| Compound | Space group | System | Functional | Work function [eV] |
|---|---|---|---|---|
| orthorhombic MnSi₂ | Cmc2₁, No. 36 | (100) facet | ML-r²SCAN | 4.41 |
| hexagonal IrRh₂ | P6₃/mmc, No. 194 | (0001) facet | ML-r²SCAN | 5.20 |